Machine-learning estimates, not calculations

{"compound": "I4/mmm VNi3(001) on I41/a SrMoO4(001)", "method": "ML-estimated r2SCAN+rVV10", "remark": "this method failed a lab check: work of separation", "ideal work of separation [J/m2]": 1.8}